# Values estimated by a neural network for materials that may not exist (not simulated directly)

Calculations on the (131) face of Zr2MoGe6 in C222 with ML-DFT-r2SCAN yield a work function φ of 4.17 eV.
With ML-DFT-r2SCAN, we obtain for the (0001) surface of La2Cu7 in R-3m a work function φ of 2.58 eV.
Calculations on the (211) face of B2RuGe2 in P4/mbm with ML-DFT-r2SCAN yield a work function φ of 4.72 eV.
Calculations on the (001) surface of ZrGa2Co2BW2C4 in Cm with ML-DFT-r2SCAN yield a work function φ of 4.42 eV.
With ML-DFT-r2SCAN, we obtain for the (010) surface of Sc2ZrN3 in C2/m a work function φ of 2.07 eV.
Calculations on the (001) surface of La5Ti8AlSn4W in P-42m with ML-DFT-r2SCAN yield a work function φ of 2.40 eV.
Calculations on the (110) face of La2Cu3P4 in Ibam with ML-DFT-r2SCAN yield a work function φ of 3.86 eV.
Calculations on the (001) face of PtAg4Au in C2/m with ML-DFT-r2SCAN yield a work function φ of 4.56 eV.